Estimates, from a fitted model

Columns: ML-estimated H_V [GPa]; ML-estimated thermal conductivity [W m⁻¹ K⁻¹]; ML-estimated bulk modulus [GPa]
Ca3Gd3AlAs6, 3.97 1.63 60
RuCoCuPt, 2.67 30.1 225
K3SiH7, 1.64 1.51 16.5
TbIr2Ge, 7.9 12.3 179
Al12S, 2.69 46.6 75
Zr0.0294Ta0.98Ti0.9506Nb0.04C2 (#225), 32.9 31.9 291
SrAl0.5Ga0.5Ge, 3.57 11.9 51
La0.22Zr0.78, 1.59 10.5 66
Co1.8Cr0.2FeGe, 6.1 30.8 204
SrIn2GeS6, 3.55 0.91 39.3
K0.0015Cu0.0285Ge1.94Te2.94 (#12), 1.17 2.48 24.0
CsI0.85S0.15F, 0.73 0.446 12.7
RePdCoGe, 5.9 12.7 224
Ta0.76Mn2.24, 8.7 11.9 166
Tm0.7Pr0.3, 0.64 8.6 40.8
Zr3Ni, 5.1 6.4 105
AgFe(SO4)2, 4.56 2.43 58
Pb0.79Bi0.21, 0.416 10.7 40.4
EuGa3N4, 13.8 14.3 171
BaNaErCuS5, 2.61 0.93 48.8
Fe0.49Ni0.51, 1.56 145 175
AlO (#12), 8.6 20.7 124
HfSnS0.25O3.75, 9.1 4.37 183
Ta2O, 10.5 17.4 271